Estimated by a model fitted to DFT

surrogate HSE06 predicts that Fe on Ga's site next to Mo on Ga's site in monoclinic Ga2O3 has a binding energy associated with Fe_Ga(0) + Mo_Ga(+3) → Fe_Ga–Mo_Ga(+3) of -0.03 eV. ML-predicted r2SCAN gives diffusing Ta interstitials in charge state -1 in BAs (F-43m) (zinc-blende) a rate-limiting migration barrier of 2.51 eV. ML-estimated HSE06 gives O on Al's site next to Sb on Al's site in α-Al2O3 (remark: shallow levels aren't counted) a E(-3/-4) − E_VBM of 7.07 eV. ML-predicted r2SCAN gives Br atom at an interstitial site in the -1 charge state in ZnSe (zinc-blende) a migration barrier of 0.89 eV. ML-r2SCAN predicts that As migration by the interstitial mechanism in AlN (P63mc) (wurtzite, charge +1) has a migration barrier of 1.17 eV. surrogate HSE06 predicts that Be on In's site next to interstitial Li in zinc-blende InP (F-43m) has a binding energy associated with Be_In(-1) + Li_i(+1) → Be_In–Li_i(0) of 0.41 eV. ML-estimated HSE06 gives the Si_Hf-Na_i pair in monoclinic HfO2 (P21/c) (remark: shallow levels aren't counted) a thermodynamic charge transition level (0/-1) from the valence band of 4.71 eV. surrogate HSE06 predicts that Li on Si's site next to N on O's site in α-quartz SiO2 (P3221) has a binding energy (Fermi level at the valence band's top) of 4.34 eV. estimated r2SCAN predicts that Cr atom at an interstitial site in the 0 charge state in orthorhombic Si2N2O has a hopping barrier for long-range diffusion of 0.38 eV. estimated HSE06 gives the first-neighbour pair formed by the Na_Zn substitutional defect and a single Ge atom replacing Zn in wurtzite ZnO a complex binding energy with E_F at the conduction band's bottom of 0.89 eV. ML-HSE06 predicts that Ti at a site normally held by La and Ba occupying one La site side by side in hexagonal La2O3 (P-3m1) has a binding energy (positive if they attract) (Fermi level at mid-gap) of 0.42 eV. estimated r2SCAN gives Ni migration by the interstitial mechanism in GaSb (F-43m) (zinc-blende, charge +2) a diffusion barrier of 0.55 eV. ML-HSE06 predicts that a Cu atom at an interstitial site beside substitutional F on the O sublattice in B1 MgO has a charge-conserving binding energy for F_O(+1) + Cu_i(+2) → F_O–Cu_i(+3) of -0.86 eV. surrogate HSE06 gives the first-neighbour pair formed by one Te atom in place of a host N atom and B at a site normally held by Si in β-Si3N4 a pair binding energy at total charge +1 of 2.24 eV. ML-HSE06 gives the Si_Mo substitutional defect as a nearest neighbour of a single P atom replacing S in 2H-MoS2 (P63/mmc) a binding energy for all-neutral constituents of 0.63 eV. ML-predicted HSE06 predicts that a nearest-neighbor pair of Pd in place of one Ge atom and substitutional Ca on the Ge sublattice in zinc-blende SiGe (an ordered alloy) (remark: shallow levels aren't counted) has a CBM-referenced depth of ε(-1/-2) of 0.36 eV.